At the ML-DFT (r2SCAN) level, Gd<sub>8</sub>Sn<sub>7</sub>O<sub>24</sub> (space group P-1, triclinic) shows a maximum magnetic moment on an individual atom of 7.1 Bohr magnetons.
At the ML-DFT (r2SCAN) level, Ag<sub>2</sub>Si<sub>2</sub>O<sub>5</sub> (space group Ccc2, orthorhombic) (at 300 kelvin) shows a frequency below which phonons contribute 90% of κ<sub>L</sub> of 440 cm^-1.
At the ML-r2SCAN shifted to the HSE06 gap level, garnet-type Sr<sub>3</sub>In<sub>2</sub>Ge<sub>3</sub>O<sub>12</sub> shows an ideal PCE at 0.5 μm absorber thickness (direct transitions only) of 0.0 %.
At the ML-DFT (r2SCAN) level, AgAsFeF6 (space group C2/c) shows a density-of-states mass of conduction electrons of 1.48 m_0.